ML-r²SCAN+rVV10 with HSE06 band edges predicts that RbTmS<sub>2</sub> (10-14) on top of CdAs<sub>2</sub> (100) (remark: 4f levels left out) has a valence offset (film less substrate) of -1.32 eV.
ML-r²SCAN with HSE06's shift predicts that a-(HfO<sub>2</sub>)<sub>0.63</sub>(Al<sub>2</sub>O<sub>3</sub>)<sub>0.192</sub>(La<sub>2</sub>O<sub>3</sub>)<sub>0.137</sub>(Ta<sub>2</sub>O<sub>5</sub>)<sub>0.041</sub> (remark: a learned potential made the glass; this method failed a lab check) has a predicted Tauc gap of 5.40 eV.
ML-RPBE predicts that a (10-11)-oriented surface of As<sub>4</sub>Fe<sub>3</sub> in R-3m, no. 166 has an adsorption energy of H by RPBE of 0.04 eV.
ML-r²SCAN gives CoPd<sub>3</sub> in P6<sub>3</sub>/mmc, no. 194 a plasma frequency of 5.07 eV.
ML-r²SCAN+rVV10 with HSE06 band edges gives Sr<sub>2</sub>NBr (10-14) on top of MgPtO<sub>3</sub> (010) [Cmcm] a valence offset (film less substrate) of 1.19 eV.
ML-r²SCAN gives K<sub>2</sub>MgS<sub>2</sub> in P3m1, no. 156 a static dielectric constant of 7.0.
ML-HSE06 predicts that amorphous Si44Ta41Y15 oxide (remark: a learned potential made the glass) has a predicted gap with tail states of 5.05 eV.
ML-HSE06 predicts that amorphous Mg49Sb44La7 oxynitride with 6% N (remark: a learned potential made the glass) has a predicted gap with tail states of 3.68 eV.
ML-r²SCAN, without spin-orbit coupling, averaged at 300 K, over all directions gives O<sub>10</sub>Sr<sub>4</sub>Ti<sub>3</sub> in I4/mmm, no. 139 a mean hole mass of 2.44 mₑ.
ML-r²SCAN predicts that CaMnVPd5O12 in C2 has a predicted band gap of 0.07 eV.
ML-r²SCAN gives the (210) surface of CaSi7N10 in Pc (from the bulk band edges) an ionization potential of 5.99 eV.
ML-r²SCAN+rVV10 predicts that the AgMg (110)/Ta<sub>2</sub>O<sub>5</sub> (100) interface (remark: this method failed a lab check) has a work of separation of 1.03 J/m².
ML-r²SCAN+D3 gives amorphous Ge17As6S77 (remark: a learned potential made the glass) a predicted gap without tail states of 2.42 eV.
ML-r²SCAN+rVV10 gives Bi<sub>2</sub>Ni in P31m, no. 157 a plasma frequency of 3.95 eV.
ML-r²SCAN+U gives a (010)-oriented surface of Mn<sub>2</sub>O<sub>5</sub>Si in C2/c, no. 15 a surface energy of 1.13 J/m².
ML-r²SCAN+rVV10 predicts that the NiAl (110)/MgCO<sub>3</sub> (10−14) interface (remark: this method failed a lab check) has a work of separation of 0.41 J/m².
ML-r²SCAN with HSE06's shift gives a-(TiO<sub>2</sub>)<sub>0.68</sub>(SnO<sub>2</sub>)<sub>0.26</sub>(WO<sub>3</sub>)<sub>0.06</sub> (remark: a learned potential made the glass; this method failed a lab check) a predicted Tauc gap of 3.89 eV.
ML-r²SCAN+rVV10 gives the WSi<sub>2</sub> (110)/1L-ZrS<sub>3</sub> junction a unrelaxed work of separation of 1.77 J/m².
ML-r²SCAN+rVV10 predicts that Be3ZnPo2Se2 in Ima2 has a formation energy of -0.46 eV per atom.
ML-r²SCAN+U and HSE06 predicts that CuLa<sub>2</sub>O<sub>6</sub>Sr in R-3, no. 148 has an electronic permittivity of 6.24.
ML-r²SCAN predicts that a (310)-oriented surface of Au<sub>2</sub>RhZn<sub>6</sub> in Pm-3m, no. 221 has a surface energy of 1.13 J/m².
ML-r²SCAN+rVV10 gives H<sub>5</sub>K<sub>2</sub>Pr in Pnma, no. 62 (temperature: 300 K) an isotopically pure lattice thermal conductivity of 2.98 W/(m K).
ML-r²SCAN+rVV10 gives LiCd2AlS4 in I-42m a bulk modulus of 55 GPa.
ML-r²SCAN predicts that Rh<sub>8</sub>Zn<sub>9</sub> in Immm, no. 71 has a shear modulus of 72 GPa.
ML-HSE06 predicts that a (001)-oriented surface of CaNiO<sub>7</sub>V<sub>2</sub> in P-1, no. 2 (from the bulk band edges) has an ionization potential of 8.07 eV.
ML-r²SCAN gives a (112)-oriented surface of AlBaSi<sub>2</sub>Zn in I-4m2, no. 119 a work function of 3.64 eV.
ML-r²SCAN gives Ca<sub>2</sub>GeLiN<sub>3</sub> in P2<sub>1</sub>/c, no. 14 (temperature: 300 K) an isotopically pure lattice thermal conductivity of 2.98 W/(m K).
ML-r²SCAN predicts that the (211) surface of DyPS4 in I41/acd has a surface energy of 0.31 J/m².
ML-r²SCAN+rVV10 gives the (10-1) surface of Cs2Te2AsSe6 in Pm a surface energy of 0.24 J/m².
ML-HSE06 predicts that H<sub>15</sub>SiSr<sub>2</sub>Tc in Amm2, no. 38 has a predicted band gap of 3.92 eV.
ML-r²SCAN gives C<sub>2</sub>Cl<sub>2</sub>O<sub>4</sub>Pb<sub>2</sub> in R-3m, no. 166 an electronic permittivity by r2SCAN of 4.11.
an ML model of a dielectric-dependent hybrid + spin-orbit coupling gives a β-(Al<sub>x</sub>Ga<sub>1−x</sub>)<sub>2</sub>O<sub>3</sub> (x = 0.25)/β-Al<sub>0.25</sub>In<sub>0.25</sub>Ga<sub>1.5</sub>O<sub>3</sub> heterostructure, strained to β-Al<sub>0.25</sub>Ga<sub>1.75</sub>O<sub>3</sub> (010) (remark: this method failed a lab check) an electron barrier from the first layer into the second of -0.51 eV.